Crystal  Symmetry  Method  Unscreened plasma energy of free electrons [eV]
YPd8Al4  I4/mmm  ML-r²SCAN  4.52
Ho6Mg23In  Fm-3m  ML-r²SCAN  2.64
Sr3RhGa3Ge2  P-62m  ML-r²SCAN  3.31
Au4Sn2AsSb  I4/mmm  ML-r²SCAN  8.33
Hf3Rh  I4/mmm  ML-r²SCAN  3.94
Mg2Zr2Rh11Au2  P6mm  ML-r²SCAN  3.63
LaLi7Sb2  P3  ML-r²SCAN  1.38
ScZr2TaO  P4/mmm  ML-r²SCAN  4.50
Zr6PdAl5  Cmmm  ML-r²SCAN  2.90
Ac3PdCo  R-3c  ML-r²SCAN  2.79
Nb2Fe12Sb7  P-6  ML-r²SCAN  1.53
Y2Ru4AlGe3  P-4m2  ML-r²SCAN  3.69
Sr3Ti4Al2In18Rh20  P21/m  ML-r²SCAN  2.75
P  Pm-3m  ML-r²SCAN  9.30
Sr13Ca2Mg9Zn8Pt3  P21/m  ML-r²SCAN  2.39
Sr2Au6Ga3  P-62m  ML-r²SCAN  4.24
LaRh3Pd2  P6/mmm  ML-r²SCAN  4.86
Lu2Ta3Si4  P21/c  ML-r²SCAN  2.74
RuRh4Pt5  P4/mmm  ML-r²SCAN  7.10
BaCa3Zn  P21/m  ML-r²SCAN  1.87
YCu2Sn2  C2/m  ML-r²SCAN  4.35
Zr4NbZn5  P4/mmm  ML-r²SCAN  2.12
Cu2TiAl  P4/mmm  ML-r²SCAN  4.95
Sc4O3Au  R-3m  ML-r²SCAN  3.54
CaYIn10  Pmmm  ML-r²SCAN  5.30
Cu2Ga  Cmc21  ML-r²SCAN  6.57
Ba5SrLa4In  P4/mmm  ML-r²SCAN  1.93
Sr4Rh3Au2  C2/m  ML-r²SCAN  2.44
Y2Pt4AlSi3  P-4m2  ML-r²SCAN  4.76
LaScIr4  F-43m  ML-r²SCAN  2.29
Mg2PdZn  P21/m  ML-r²SCAN  6.67
Al2Ti3Rh  P63/mmc  ML-r²SCAN  2.52